ordered Mg₀.₇₅Hg₀.₂₅O (Cmmm), Er dopant on a Mg site by ML-HSE06 (remark: further charges may be stable; 4f levels left out) => trap level E_t − E_v (+1/0) 2.13 eV
CaSb₄O₄(WO₄)₂(OH)₂·2H₂O (C2/c) by ML-r²SCAN+rVV10 => formation energy from the elements -1.71 eV per atom